Estimates from a network trained on simulations for materials that may not exist (not first-principles results):

ML-HSE06 hybrid DFT run on Zn2P2S6 (C2/m), As on S's site (remark: further charges may be stable) finished: acceptor ionization energy (−/0) = 1.26 eV
ML-DD-RSH-CAM run on ZnGeSbP (Cc, monoclinic), vacant antimony site (Va_Sb) (remark: further charges may be stable) finished: acceptor ionization energy (−/0) = 0.29 eV
ML-r²SCAN with HSE06 band edges run on MgO (I4/m, tetragonal), chlorine on the oxygen site (Cl_O) (remark: further charges may be stable) finished: acceptor ionization energy (−/0) = 5.42 eV
ML-DD-RSH-CAM run on BaAl2O4 (P63/mcm, hexagonal), potassium on the barium site (K_Ba) (remark: further charges may be stable) finished: acceptor ionization energy (−/0) = 2.07 eV
ML-HSE06 hybrid DFT run on sodalite-type Mg4P6N12S, aluminum on the sulfur site (Al_S) (remark: further charges may be stable) finished: acceptor ionization energy (−/0) = 3.86 eV
ML-r²SCAN+rVV10 with HSE06 band edges run on BeCl2 (Ibam, orthorhombic), calcium on the beryllium site (Ca_Be) (remark: further charges may be stable) finished: acceptor ionization energy (−/0) = 7.28 eV
ML-r²SCAN with HSE06 band edges run on Y2O3 (C2/m), O vacancy (remark: further charges may be stable) finished: acceptor ionization energy (−/0) = 5.20 eV
ML-r²SCAN+rVV10 with HSE06 band edges run on Te (P3121, trigonal), arsenic at a substitutional site (As_Te) (remark: further charges may be stable) finished: acceptor ionization energy (−/0) = 0.00 eV
ML-r²SCAN with HSE06 band edges run on Ag2SO3 (P21/c, monoclinic), nickel on the silver site (Ni_Ag) (remark: further charges may be stable) finished: acceptor ionization energy (−/0) = 2.77 eV
ML-r²SCAN with HSE06 band edges run on Ti2VIrAs2 (Pm, monoclinic), silicon on the arsenic site (Si_As) (remark: further charges may be stable) finished: acceptor ionization energy (−/0) = 0.01 eV
ML-HSE06 hybrid DFT run on KBePO4 (Pna21, orthorhombic), nitrogen on the oxygen site (N_O) (remark: further charges may be stable) finished: acceptor ionization energy (−/0) = 3.09 eV
ML-r²SCAN+rVV10 with HSE06 band edges run on WOBr4 (I4), Tb on W's site (remark: further charges may be stable; 4f levels left out) finished: acceptor ionization energy (−/0) = 0.26 eV
ML-r²SCAN with HSE06 band edges run on Cd3ZnS4 (P-43m), Li on Cd's site (remark: further charges may be stable) finished: acceptor ionization energy (−/0) = 0.29 eV
ML-HSE06 hybrid DFT run on Li2MgHfZrN4 (P3m1, trigonal), vacant nitrogen site (Va_N) (remark: further charges may be stable) finished: acceptor ionization energy (−/0) = 2.55 eV
ML-r²SCAN+rVV10 with HSE06 band edges run on ordered Hg0.25Cd0.75Te (P-43m, cubic), cobalt on the cadmium site (Co_Cd) (remark: further charges may be stable) finished: acceptor ionization energy (−/0) = 1.18 eV
ML-HSE06 hybrid DFT run on GaN (P63mc, hexagonal), magnesium on the gallium site (Mg_Ga) (remark: further charges may be stable) finished: acceptor ionization energy (−/0) = 0.22 eV
ML-HSE06 hybrid DFT run on Ac2NI3 (C2/m, monoclinic), vacant nitrogen site (Va_N) (remark: further charges may be stable) finished: acceptor ionization energy (−/0) = 2.97 eV
ML-r²SCAN with HSE06 band edges run on hexagonal Dy2O3, chromium on the dysprosium site (Cr_Dy) (remark: further charges may be stable; 4f levels left out) finished: acceptor ionization energy (−/0) = 3.87 eV
ML-HSE06 hybrid DFT run on AgGa3As2Se2 (P-4m2, tetragonal), germanium on the arsenic site (Ge_As) (remark: further charges may be stable) finished: acceptor ionization energy (−/0) = 0.15 eV
ML-DD-RSH-CAM run on GeIrTe (P21, monoclinic), vacant germanium site (Va_Ge) (remark: further charges may be stable) finished: acceptor ionization energy (−/0) = 0.73 eV
ML-r²SCAN with HSE06 band edges run on In2AlAsP2 (I-4m2, tetragonal), carbon on the phosphorus site (C_P) (remark: further charges may be stable) finished: acceptor ionization energy (−/0) = 0.02 eV
ML-HSE06 hybrid DFT run on Al2O3 (C2/m, monoclinic), magnesium on the aluminum site (Mg_Al) (remark: further charges may be stable) finished: acceptor ionization energy (−/0) = 0.62 eV
ML-r²SCAN+rVV10 with HSE06 band edges run on K3OI (Pm-3m), K vacancy (remark: further charges may be stable) finished: acceptor ionization energy (−/0) = 0.94 eV
ML-HSE06 hybrid DFT run on BaAg2O2 (I41/amd, tetragonal), sodium on the barium site (Na_Ba) (remark: further charges may be stable) finished: acceptor ionization energy (−/0) = 0.05 eV